These calculated values have been blurred a little, so none is exact.

The Eb (C_i²⁺ + F_i⁻ -> (C_i-F_i)⁺, > 0 is attractive) that approximate r2SCAN assigns to a C–F defect pair (C_i–F_i) in 4H-carborundum (P63mc) (remark: the host may rearrange around C_i–F_i(+1)) is 1.97 eV.
For reference, the approximate HSE06 Eb (neutral pair from neutral constituents, > 0 is attractive) for an Al–C defect pair (AlSi–CN) in disilicon dinitride oxide (Cmc21) is 0.09 eV.
Entry for 3C-SiC(100) with a NiSb overlayer (remark: this method failed its lab check): approximate r2SCAN with HSE06 band edges hole Schottky barrier = 1.69 eV.
For a Zn-on-Cu substitution (ZnCu) in dicopper oxide (Pn-3m), we find the approximate HSE06 E_CBM - E(−/0) to be -0.02 eV.
For the work of adhesion Wad for rigid separation for a Co gate on ZrO2 (remark: a learned potential made the glass), the approximate r2SCAN value is 2.00 J m-2.
In the case of Cmmm Ta5B6(010) on P-4m2 InGaSb2(001) [zincblende (100)] (remark: this method failed a lab check: a barrier's change between two metals on one substrate), the hole Schottky barrier from approximate r2SCAN+rVV10 with HSE06 band edges is -0.26 eV.
As for F_i diffusion in zinc blende boron nitride (charge state +1) (remark: r2SCAN's barrier changed by +0.38 eV from the smaller supercell to the larger, so it may not be converged in the cell's size), the 3D migration energy barrier Em with approximate r2SCAN comes out at 1.64 eV.
Density functional theory with approximate r2SCAN+rVV10 with HSE06 band edges puts the conduction-band edge of the top layer above that of the bottom layer for the ZrNBr/Bi2Te3 vdW heterojunction at 0.72 eV.
The short answer is that the approximate r2SCAN+rVV10 with HSE06 band edges hole Schottky barrier for a Ti3InN(110) (Pm-3m) contact to LaYO3(100) (Pnma) (remark: this method failed a lab check: a barrier's change between two metals on one substrate) is about 4.07 eV.
The approximate HSE06 E_CBM - E(−/0) for a Mg–N defect pair (MgZn–NO) in zincite (zinc monoxide) is about 1.38 eV.
Entry for Pt-vacancy-assisted migration of Pt-site Cr in fcc platinum (remark: In r2SCAN the guest polarises the host, so that the supercell has 14 Bohr magnetons at the lowest form, and 8 at the saddle): approximate r2SCAN binding energy between a solute atom and a vacancy (positive if favourable) = 0.11 eV.
The short answer is that the approximate r2SCAN work of adhesion Wad for rigid separation for a crystalline Ir3Rh gate on Al2O3, interfacial oxygen 4.5 nm⁻² (remark: a learned potential made the glass) is 1.75 J m-2.
For a Mg–vacancy defect pair (MgZn–VZn) in wurtzite zinc monoxide (P63mc), we find the approximate r2SCAN lowest obtained energy ΔE_min at 4.56 Å defect spacing and charge -2, measured from the closest-pair configuration to be -0.04 eV.
Approximate r2SCAN+rVV10 with HSE06 band edges electron Schottky barrier for a TiAlN2(001) (P4/mmm) [rock salt (100)] contact to CdZnTe2(001) (P-4m2) [zincblende (100)] (remark: this method failed a lab check: a barrier's change between two metals on one substrate): 0.51 eV.
In approximate r2SCAN, the free energy change per solute atom on segregation from the bulk to grain boundaries associated with the Pt(C) alloy at 700 K is -0.39 eV.
Our approximate HSE06 estimate of the metastable E_CBM - E(3+/4+) for C on Ga's site next to a vacancy of N in wurtzite GaN (P63mc) (remark: C_Ga–v_N can rearrange into a lower defect) is about 2.54 eV.
